None of the values below was calculated or measured; each is a machine-learned estimate of what the named method would yield. Some random noise has been added.

As for NiAl(110) on Si-terminated Ti3SiC2(0001) with an amount of hydrogen equivalent to 0.12 ML between them (remark: not checked against measurements), the separation energy per unit area (after relaxation, impurity kept on the side that minimizes the energy) with ML-estimated DFT-r2SCAN comes out at 2.21 J/m².
As for an aluminum dopant on an indium site adjacent to interstitial sodium in InP, the association energy for neutral pair from neutral constituents (positive means attraction) with ML-estimated DFT-HSE06 comes out at 0.33 eV.
The relaxed work of separation (cost per unit area of detaching the film, with the impurity on the more favourable face) that ML-estimated DFT-r2SCAN assigns to Sr(111) on N-terminated Ta2N(-12-11) with sulfur at 11.8 atoms per nm² between them (remark: not checked against measurements) is 0.83 J/m².
As for a nitrogen dopant on an oxygen site paired with cobalt in an interstitial position in cubic Y2O3, the association energy (positive means attraction) for neutral defects with ML-estimated DFT-HSE06 comes out at about 4.16 eV.
